Estimates, from a fitted model

# ML-estimated bulk modulus [GPa]; ML-estimated enthalpy of formation from the elements [eV/atom]; ML-estimated Young's modulus [GPa]; ML-estimated highest phonon frequency [cm⁻¹]
Br12 Hf1 S2 (Fdd2, #43) is 9.1 -0.58 13.4 416
Ca2Ge0.7Si0.3O4 is 98 -3.1 122 902
O19 V4 Y6 is 119 -3.3 139 888
zinc metagermanate is 195 -1.9 176 715
C1 S3 Sr1 is 33.3 -1.1 36.7 1155
F31 Na7 Zr6 is 38.1 -3.7 53 623
La2Er is 33.2 -0.05 44.4 126
EuAsRuO is 85 -1.8 110 483